a-Hf$_{0.69}$Ta$_{0.19}$La$_{0.12}$O$_{x}$ by ML-r2SCAN with HSE06's shift (remark: a learned potential made the glass; this method failed a lab check) -> predicted optical gap E$_{opt}$ from Tauc extrapolation 5.09 eV
NaAlB$_{4}$C$_{4}$ (P2$_{1}$/c, No. 14) by ML-r²SCAN -> predicted band gap 1.08 eV
Bi4Cu6O19 (I23), neutral O vacancy, O-rich by ML-r²SCAN -> E$_{f}$ -0.44 eV
a-Ge–Si–Te–Se (27 at.% Ge, 11 at.% Si, 47 at.% Te and 15 at.% Se) by ML-r2SCAN with HSE06's shift (remark: a learned potential made the glass; this method failed a lab check) -> predicted optical gap E$_{opt}$ from Tauc extrapolation 0.75 eV
Ge$_{0.75}$Si$_{0.25}$/Ge$_{0.125}$Si$_{0.875}$ heterojunction, (001) orientation, at the in-plane lattice constant of Si by ML-HSE06+SOC (remark: this method failed a lab check) -> barrier height for electrons going from Si$_{0.25}$Ge$_{0.75}$ to Si$_{0.875}$Ge$_{0.125}$ -0.23 eV
amorphous C36H64 at 1.337 g/cm³ by ML-r2SCAN+rVV10 (remark: a learned potential made the glass) -> formation energy E$_{f}$ -0.31 eV per atom
Pb(111)/ML SnS$_{2}$ by ML-r2SCAN+rVV10 -> ideal work of separation (unrelaxed) 0.50 J m⁻²
amorphous In78N22 at 2.321 g/cm³ by ML-r2SCAN+rVV10 (remark: a learned potential made the glass) -> tensile modulus 66 GPa
Ba2PdH6 (Cmce) by ML-HSE -> predicted band gap 2.23 eV
Hf$_{2}$MnZn$_{2}$CrSn$_{2}$ (P4/nmm, No. 129) by ML-r²SCAN -> bulk elastic modulus 97 GPa
TaFeAs (F-43m), Ge on As's site by ML-HSE (remark: further charges may be stable) -> acceptor ionization energy (0/−) 0.12 eV
Cd$_{2}$Ga$_{2}$Fe$_{4}$Ir (P3m1, No. 156) by ML-r²SCAN -> G-modulus 39.2 GPa
Cs$_{5}$Ta$_{2}$Mo$_{5}$Os$_{3}$O$_{30}$ (P-42$_{1}$m, No. 113) by ML-HSE -> predicted band gap 1.36 eV
monolayer phosphorene on ZrTe2 by ML-r2SCAN+rVV10 with HSE06 band edges (remark: this method failed a lab check) -> n-SBH 1.08 eV
CsTlF4 (Pbcm) by ML-r²SCAN -> G-modulus 13.2 GPa
AgNbO$_{3}$/LaY$_{0.5}$Al$_{0.5}$O$_{3}$ heterojunction, (001) orientation, at the in-plane lattice constant of GdScO$_{3}$ by an ML model of a dielectric-dependent hybrid+SOC (remark: this method failed a lab check) -> barrier height for electrons going from AgNbO$_{3}$ to LaAl$_{0.5}$Y$_{0.5}$O$_{3}$ 3.61 eV
a-Sb–Te–Se (23 at.% Sb, 46 at.% Te and 31 at.% Se) by ML-r2SCAN+rVV10 (remark: a learned potential made the glass) -> formation energy E$_{f}$ -0.02 eV per atom
LiBeIn$_{2}$BiPt (I4/mcm, No. 140) by ML-r2SCAN+rVV10 -> bulk elastic modulus 69 GPa
film of Cd(0001) on Y$_{2}$SiO$_{5}$(−111) by ML-r2SCAN+rVV10 (remark: this method failed a lab check) -> W$_{sep}$ 0.66 J m⁻²
CdSnAsP (I2$_{1}$2$_{1}$2$_{1}$, No. 24), neutral As vacancy defect, As-rich by ML-r²SCAN -> E$_{f}$ 1.81 eV
VHS2O5 (C2), (001) surface, from the bulk band edges by ML-r2SCAN+rVV10 -> ionisation energy 5.78 eV
bilayer CaThCl6 by ML-r2SCAN+rVV10 (remark: this method failed a lab check) -> work of separation W$_{sep}$ 0.347 J m⁻²
amorphous Si56B29Al15 oxynitride with 17% N by ML-r²SCAN (remark: a learned potential made the glass) -> static relative permittivity 4.63
ordered CdTe$_{0.25}$S$_{0.75}$ (Pmn2$_{1}$, No. 31), native S interstitial by ML-r2SCAN+rVV10 with HSE06 band edges (remark: further charges may be stable) -> (+/0) charge transition level above the VBM 0.39 eV